Surrogate-model predictions

Within ML-estimated r2SCAN+rVV10, orthorhombic BaMgF₄(010) covered by tetragonal RuO₂(100) (remark: this method failed a lab check: work of separation) is found to have a work of separation per unit area of 0.36 J/m2.
Cmcm NiB(110) on P42/mnm CoGa3(001) was studied in ML-estimated r2SCAN+rVV10, where its work of separation per unit area equals 3.01 J/m2.
cubic GaAs(100) covered by orthorhombic ZrSi(010) was studied in ML-estimated r2SCAN+rVV10 (remark: this method failed a lab check: work of separation), where its work of separation per unit area equals 1.8 J/m2.
Within ML-estimated r2SCAN+rVV10, Fm-3m PbSe(110) on I41/amd HfSiO4(100) is found to have a work of separation per unit area of 0.89 J/m2.
cubic RbCaF₃(110) covered by tetragonal HfO₂(100) was studied in ML-estimated r2SCAN+rVV10, where its work of separation per unit area equals 1.57 J/m2.
Within ML-estimated r2SCAN+rVV10, orthorhombic CaH₂(001) covered by tetragonal CdAs₂(110) is found to have a work of separation per unit area of 0.91 J/m2.
orthorhombic ZrGe₂(010) covered by cubic Co₂MnGe(110) was studied in ML-estimated r2SCAN+rVV10, where its work of separation per unit area equals 3.36 J/m2.
Within ML-estimated r2SCAN+rVV10, hexagonal Cr₂AlC(0001) covered by orthorhombic Cr₃C(001) is found to have a work of separation per unit area of 6.02 J/m2.
Within ML-estimated r2SCAN+rVV10, cubic ZrW₂(100) covered by cubic SrPd₂(100) is found to have a work of separation per unit area of 4.18 J/m2.
Within ML-estimated r2SCAN+rVV10, monoclinic Ca₃WO₆(010) covered by cubic AlP(110) is found to have a work of separation per unit area of 1.99 J/m2.
Within ML-estimated r2SCAN+rVV10, trigonal ZrTe₂(0001) covered by trigonal HfTe₂(0001) is found to have a work of separation per unit area of 0.34 J/m2.
HfO₂(210) (Pca2₁) covered by cubic Cu(100) was studied in ML-estimated r2SCAN+rVV10 (remark: this method failed a lab check: work of separation), where its work of separation per unit area equals 1.22 J/m2.
hexagonal BaAgSb(0001) covered by orthorhombic ScAlN₂(010) [wurtzite (10-10)] was studied in ML-estimated r2SCAN+rVV10, where its work of separation per unit area equals 0.81 J/m2.
Within ML-estimated r2SCAN+rVV10, cubic BaSnO₃(100) covered by tetragonal Rb₂CaH₄(001) is found to have a work of separation per unit area of 1.17 J/m2.
Within ML-estimated r2SCAN+rVV10, Fd-3m MgCu2(110) on P-4m2 AlInP2(100) [zincblende (110)] (remark: this method failed a lab check: work of separation) is found to have a work of separation per unit area of 1.84 J/m2.
Within ML-estimated r2SCAN+rVV10, cubic ThN(111) covered by hexagonal Cr₂AlC(101̄0) is found to have a work of separation per unit area of 2.38 J/m2.